Approximate values from a learned model for real and hypothetical materials (not calculations):

Within ML-r2SCAN+rVV10, a ZrPtGe(100) (Pnma)/Mo2N(001) (I41/amd) junction (remark: this method failed a lab check) is found to have a separation work of 3.73 J m-2.
Within ML-r2SCAN+rVV10, an IrO2(100) (P42/mnm)/NbFeSb(110) (F-43m) junction, lattice match 2 (remark: this method failed a lab check) is found to have a separation work of 3.70 J m-2.
Within ML-r2SCAN+rVV10, a SrV2O6(100) (Pnma)/ZrSi(001) (Cmcm) junction (remark: this method failed a lab check) is found to have a separation work of 1.45 J m-2.
a Mo2C(010) (Pbcn)/NdZn(111) (Pm-3m) junction was studied in ML-r2SCAN+rVV10 (remark: this method failed a lab check), where its separation work equals 3.67 J m-2.
Within ML-r2SCAN+rVV10, a NbPd3(112) (I4/mmm)/Au(111) (Fm-3m) junction, lattice match 3 (remark: this method failed a lab check) is found to have a separation work of 3.13 J m-2.
Within ML-r2SCAN+rVV10, a BAsO4(100) (I-4)/Al2O3(01-12) (R-3c) junction (remark: this method failed a lab check) is found to have a separation work of 1.01 J m-2.
Within ML-r2SCAN+rVV10, a Co(0001) (P63/mmc)/Ga2Te5(101) (I4/m) junction, lattice match 3 (remark: this method failed a lab check) is found to have a separation work of 1.85 J m-2.
a SrMg2As2(0001) (P-3m1)/NaBr(100) (Fm-3m) junction was studied in ML-r2SCAN+rVV10 (remark: this method failed a lab check), where its separation work equals 0.47 J m-2.
Within ML-r2SCAN+rVV10, a SrAu2O4(110) (I41/a)/Zn2SnO4(001) (Imma) [spinel (100)] junction (remark: this method failed a lab check) is found to have a separation work of 1.75 J m-2.
Within ML-r2SCAN+rVV10, a TiN(100) (Fm-3m)/FeS2(100) (Pa-3) junction (remark: this method failed a lab check) is found to have a separation work of 1.19 J m-2.
Within ML-r2SCAN+rVV10, a Zr(0001) (P63/mmc)/Cu2CdSiTe4(001) (I-42m) junction (remark: this method failed a lab check) is found to have a separation work of 2.38 J m-2.
Within ML-r2SCAN+rVV10, P6/mmm TaB2(10-11) on Pbam PbZrO3(011) (remark: this method failed a lab check) is found to have a separation work of 1.29 J m-2.
Within ML-r2SCAN+rVV10, a CsF(100) (Fm-3m)/BiSe2(10-1) (C2/m) junction (remark: this method failed a lab check) is found to have a separation work of 0.31 J m-2.
Within ML-r2SCAN+rVV10, a NbPd3(001) (I4/mmm)/MoSe2(0001) (P63/mmc) junction (remark: this method failed a lab check) is found to have a separation work of 1.45 J m-2.
Within ML-r2SCAN+rVV10, an Ag(111) (Fm-3m)/PtSb(10-10) (P63/mmc) junction (remark: this method failed a lab check) is found to have a separation work of 1.53 J m-2.
Within ML-r2SCAN+rVV10, a LaZn5(10-10) (P6/mmm)/Ge(100) (Fd-3m) junction (remark: this method failed a lab check) is found to have a separation work of 2.21 J m-2.
Within ML-r2SCAN+rVV10, a Cu2SnS3(010) (Cc)/Bi2O2Se(103) (I4/mmm) junction (remark: this method failed a lab check) is found to have a separation work of 0.78 J m-2.
a TiSe2(0001) (P-3m1)/LiF(100) (Fm-3m) junction was studied in ML-r2SCAN+rVV10 (remark: this method failed a lab check), where its separation work equals 0.24 J m-2.
a TiP2S6(110) (Fdd2)/BaSrTi2O6(100) (I4mm) [perovskite (110)] junction was studied in ML-r2SCAN+rVV10 (remark: this method failed a lab check), where its separation work equals 0.55 J m-2.
P6/mmm AlB2(0001) on R-3m CuCrO2(01-12) was studied in ML-r2SCAN+rVV10 (remark: this method failed a lab check), where its separation work equals 1.64 J m-2.
a NiAl(110) (Pm-3m)/UO2F2(0001) (R-3m) junction was studied in ML-r2SCAN+rVV10 (remark: this method failed a lab check), where its separation work equals 0.78 J m-2.
Within ML-r2SCAN+rVV10, Fm-3m RbCl(110) on P-3m1 CaMg2N2(0001) (remark: this method failed a lab check) is found to have a separation work of 0.26 J m-2.
P63/mmc Co(10-11) on 6H SiC(10-10) was studied in ML-r2SCAN+rVV10 (remark: this method failed a lab check), where its separation work equals 3.87 J m-2.
a CaI2(0001) (P-3m1)/Ga2O3(0001) (R-3c) junction was studied in ML-r2SCAN+rVV10 (remark: this method failed a lab check), where its separation work equals 0.29 J m-2.
Within ML-r2SCAN+rVV10, a ThP(100) (Fm-3m)/TiC(100) (Fm-3m) junction (remark: this method failed a lab check) is found to have a separation work of 1.76 J m-2.
Within ML-r2SCAN+rVV10, a MgBr2(0001) (P-3m1)/Pt3Si(11-1) (C2/m) junction (remark: this method failed a lab check) is found to have a separation work of 0.30 J m-2.
Within ML-r2SCAN+rVV10, a GdGaO3(100) (Pnma)/Ni3Si(110) (Pm-3m) junction, lattice match 2 (remark: this method failed a lab check) is found to have a separation work of 2.39 J m-2.
P4/mmm TaRu(101) on P-3m1 MgCl2(0001) was studied in ML-r2SCAN+rVV10 (remark: this method failed a lab check), where its separation work equals 0.32 J m-2.
a CaCl2(010) (Pnnm)/ZnTe(110) (F-43m) junction was studied in ML-r2SCAN+rVV10 (remark: this method failed a lab check), where its separation work equals 0.32 J m-2.
a SnF3(100) (Fm-3m)/BaTiO3(100) (P4mm) junction, lattice match 2 was studied in ML-r2SCAN+rVV10 (remark: this method failed a lab check), where its separation work equals 0.99 J m-2.
a P2O5(100) (Pnma)/TiO2(110) (P42/mnm) junction was studied in ML-r2SCAN+rVV10 (remark: this method failed a lab check), where its separation work equals 0.34 J m-2.
Within ML-r2SCAN+rVV10, R3m MoS2(0001) on P63/m Si3N4(0001), fit 2 (remark: this method failed a lab check) is found to have a separation work of 0.59 J m-2.